1. tetragonal zinc tin arsenide (100) with a trigonal silica(101̄0) overlayer: ML-r²SCAN+rVV10 with HSE06 band edges VBO (SiO₂ − ZnSnAs₂) -4.0 eV